* Zr6FeAl2/3C-SiC(001) interface: ML-r2SCAN with HSE06 band edges (remark: this method failed a lab check) n-type barrier height 0.32 eV
* barium trimolybdate (BaMo3O10) (space group P2_1/c), manganese-for-molybdenum substitution (Mn_Mo): ML-DD-RSH-CAM (remark: further charges may be stable) (+/0) level relative to the valence band maximum 1.28 eV
* La6IrSb2 (space group P-62m), (10-10) face: ML-r²SCAN WF 2.69 eV
* EuCr5Co2As4P4 (space group R-3m): ML-r²SCAN estimated VBM–CBM gap 0.00 eV
* Cs2HgS2 (space group Cmmm): ML-HSE estimated VBM–CBM gap 3.16 eV
* Au3Ru on amorphous HfSiO4: ML-r²SCAN (remark: a learned potential made the glass) work of separation W_sep without relaxation 0.30 J m⁻²
* Hf3Si2Ge4Rh3 (space group P-3m1): ML-r²SCAN estimated VBM–CBM gap 0.00 eV
* Sc4Ni3Ru (space group Im-3m): ML-r²SCAN plasma energy ħω_p 5.10 eV
* PrAg2P2 (space group C2/c): ML-HSE (remark: 4f levels left out) estimated VBM–CBM gap 0.00 eV
* Zn3BeTe4 (space group P-43m), lithium-for-zinc substitution (Li_Zn): ML-HSE (remark: further charges may be stable) (0/-) level relative to the valence band maximum 0.08 eV
* TaSb3O7 (space group P-1): ML-HSE estimated VBM–CBM gap 3.57 eV
* ZrSi2/Ge(110) interface: ML-r²SCAN energy per unit interface area 0.68 J m⁻²
* Nb6VNi (space group I4/mmm): ML-r²SCAN ΔH_f 0.00 eV per atom
* HfRe2O6 (space group Pa-3): ML-r²SCAN (remark: without LO-TO splitting) ω_max(Γ) 823 cm-1
* Pd(001)/NbB(111) (CrB type) interface: ML-r2SCAN+rVV10 (remark: this method failed a lab check) work of separation 4.60 J m⁻²
* WSbOF9 (space group P4/n): ML-r2SCAN+rVV10 estimated VBM–CBM gap 4.75 eV